Surrogate-model predictions

Fm3̄m Ag(110)/Pa3̄ RuS₂(100) interface by surrogate r²SCAN+rVV10 (remark: this method failed a lab check: work of separation) -> work of separation 1.3 J m-2
I4/mmm WSi₂(110)/Pm3̄m MgAg(100) interface by surrogate r²SCAN+rVV10 -> work of separation 2.4 J m-2